Estimated by a model fitted to DFT

estimated DFT-HSE06 gives vanadium at an interstitial site next to a Be-on-O antisite in wurtzite BeO a binding energy of the complex for (Be_O–vanadiumᵢ)²⁺ formed from Be_O⁰ + vanadiumᵢ²⁺ (isolated defects minus complex) of 3.59 eV.
ML-DFT-HSE06 gives Zn replacing Ga next to Hf replacing Ga in GaAs a binding energy of the complex for Fermi energy at mid-gap (isolated defects minus complex) of 0.32 eV.
ML-DFT-HSE06 gives Ti on Si's site next to Zn on Si's site in beta-Si3N4 (space group P63/m) a binding energy of the complex for (Ti_Si–Zn_Si)⁰ formed from Ti_Si⁰ + Zn_Si⁰ (isolated defects minus complex) of 0.35 eV.
surrogate DFT-HSE06 gives K replacing Hf next to C replacing O in ferroelectric orthorhombic HfO₂ a binding energy of the complex for (C_O–K_Hf)³⁺ formed from C_O⁶⁺ + K_Hf³⁻ (isolated defects minus complex) of 4.49 eV.
ML-DFT-HSE06 predicts that Mg replacing Ce next to As replacing O in ceria (CeO₂) (space group Fm3̄m) has a binding energy of the complex for (As_O–Mg_Ce)⁻ formed from As_O⁺ + Mg_Ce²⁻ (isolated defects minus complex) of 1.62 eV.
ML-predicted DFT-HSE06 gives Li at an interstitial site next to C replacing O in ZnO a binding energy of the complex for (C_O–Liᵢ)⁺ formed from C_O⁰ + Liᵢ⁺ (isolated defects minus complex) of 0.2 eV.
ML-predicted DFT-HSE06 predicts that In replacing Si next to Be replacing C in 4H-SiC has a binding energy of the complex for (Be_C–In_Si)³⁻ formed from Be_C²⁻ + In_Si⁻ (isolated defects minus complex) of -1.44 eV.
ML-DFT-HSE06 gives Fe at an interstitial site next to substitutional Al in Ge a binding energy of the complex for Fermi energy at mid-gap (isolated defects minus complex) of 0.55 eV.
surrogate DFT-HSE06 gives Fe at an interstitial site next to Li replacing Ga in beta-Ga₂O₃ (space group C2/m) a binding energy of the complex for Fermi level at the host's own trapped hole's level (isolated defects minus complex) of 0.8 eV.
estimated DFT-HSE06 gives Li at an interstitial site next to Si replacing Ga in GaN a binding energy of the complex for Fermi energy at the valence band edge (isolated defects minus complex) of -0.5 eV.
estimated DFT-HSE06 predicts that O on N's site next to Sr on B's site in h-BN (space group P63/mmc) has a binding energy of the complex for Fermi energy at the valence band edge (isolated defects minus complex) of 1.33 eV.
estimated DFT-HSE06 gives Zn replacing W next to Re replacing W in 2H-WSe₂ a binding energy of the complex for (Re_W–Zn_W)⁻ formed from Re_W⁺ + Zn_W²⁻ (isolated defects minus complex) of 0.95 eV.
estimated DFT-HSE06 predicts that Mn at an interstitial site next to interstitial Ga in GaP has a binding energy of the complex for (Gaᵢ–Mnᵢ)⁺ formed from Gaᵢ⁺ + Mnᵢ⁰ (isolated defects minus complex) of 0.69 eV.
estimated DFT-HSE06 gives Zr replacing In next to Sn replacing In in monoclinic InGaZnO₄ (space group P2/m) (ordered mixed crystal) a binding energy of the complex for (Sn_In–Zr_In)²⁺ formed from Sn_In⁺ + Zr_In⁺ (isolated defects minus complex) of -0.27 eV.
estimated DFT-HSE06 gives H at an interstitial site next to Ga replacing Si in alpha-quartz SiO₂ a binding energy of the complex for Fermi energy at mid-gap (isolated defects minus complex) of 1.81 eV.
ML-estimated DFT-HSE06 gives Ca replacing Sn next to C replacing O in tetragonal rutile SnO₂ a binding energy of the complex for neutral defects (isolated defects minus complex) of 5.76 eV.
ML-estimated DFT-HSE06 predicts that Li on Ge's site next to Li on Ge's site in rutile GeO2 (space group P42/mnm) has a binding energy of the complex for (Li_Ge–Li_Ge)³⁻ formed from Li_Ge²⁻ + Li_Ge⁻ (isolated defects minus complex) of 0.76 eV.
surrogate DFT-HSE06 gives La on Zr's site next to interstitial C in HfZrO4 (space group Pc) (an ordered alloy) a binding energy of the complex for Fermi level at the host's own trapped hole's level (isolated defects minus complex) of 0.33 eV.
ML-estimated DFT-HSE06 predicts that Zr replacing Cu next to Y replacing Cu in cuprite Cu₂O has a binding energy of the complex for (Y_Cu–Zr_Cu)³⁺ formed from Y_Cu²⁺ + Zr_Cu⁺ (isolated defects minus complex) of -0.72 eV.
ML-DFT-HSE06 gives Mo on Ti's site next to interstitial Ni in anatase TiO2 (space group I41/amd) a binding energy of the complex for neutral defects (isolated defects minus complex) of 0.19 eV.
ML-DFT-HSE06 predicts that interstitial Mn next to interstitial Ni in diamond cubic Si (space group Fd-3m) has a binding energy of the complex for (Mnᵢ–Niᵢ)²⁺ formed from Mnᵢ²⁺ + Niᵢ⁰ (isolated defects minus complex) of 0.22 eV.
surrogate DFT-HSE06 gives N at an interstitial site next to a Ga monovacancy in GaSb a binding energy of the complex for Fermi energy at the conduction band edge (isolated defects minus complex) of 0.09 eV.
ML-estimated DFT-HSE06 gives Ge replacing Al next to As replacing N in AlN a binding energy of the complex for neutral defects (isolated defects minus complex) of 0.91 eV.
ML-estimated DFT-HSE06 gives Te replacing O next to Ga replacing Al in theta-Al₂O₃ a binding energy of the complex for (Ga_Al–Te_O)⁴⁺ formed from Ga_Al⁰ + Te_O⁴⁺ (isolated defects minus complex) of 0.37 eV.
ML-DFT-HSE06 predicts that Al on Ti's site next to Y on Ti's site in tetragonal SrTiO3 (space group I4/mcm) has a binding energy of the complex for Fermi level at the host's own trapped hole's level (isolated defects minus complex) of 0.29 eV.
ML-predicted DFT-HSE06 gives Cr at an interstitial site next to Zn replacing In in bixbyite In₂O₃ (space group Ia3̄) a binding energy of the complex for Fermi level at the host's own trapped hole's level (isolated defects minus complex) of 0.92 eV.
ML-predicted DFT-HSE06 predicts that Sn replacing Sc next to Re replacing Sc in cubic Sc₂O₃ has a binding energy of the complex for (Re_Sc–Sn_Sc)²⁺ formed from Re_Sc⁺ + Sn_Sc⁺ (isolated defects minus complex) of -0.14 eV.
ML-predicted DFT-HSE06 gives C replacing As next to Ba replacing In in CuAu-I ordered In₀.₅Ga₀.₅As (space group P4̄m2) (ordered mixed crystal) a binding energy of the complex for (Ba_In–C_As)⁻ formed from Ba_In⁰ + C_As⁻ (isolated defects minus complex) of 0.49 eV.
surrogate DFT-HSE06 predicts that Co at an interstitial site next to a Ge monovacancy in zinc-blende Si₀.₅Ge₀.₅ (space group F4̄3m) (ordered mixed crystal) has a binding energy of the complex for neutral defects (isolated defects minus complex) of 2.07 eV.
surrogate DFT-HSE06 predicts that Ca on Al's site next to Fe on Al's site in zinc-blende AlAs (space group F-43m) has a binding energy of the complex for (Ca_Al–Fe_Al)⁻ formed from Ca_Al⁻ + Fe_Al⁰ (isolated defects minus complex) of 0.16 eV.
ML-estimated DFT-HSE06 predicts that H at an interstitial site next to Zr replacing B in cubic BAs has a binding energy of the complex for (Zr_B–Hᵢ)⁰ formed from Zr_B⁺ + Hᵢ⁻ (isolated defects minus complex) of 1.09 eV.
ML-predicted DFT-HSE06 gives Al replacing Zn next to Ag replacing Zn in ZnTe a binding energy of the complex for (Ag_Zn–Al_Zn)⁰ formed from Ag_Zn⁻ + Al_Zn⁺ (isolated defects minus complex) of 0.37 eV.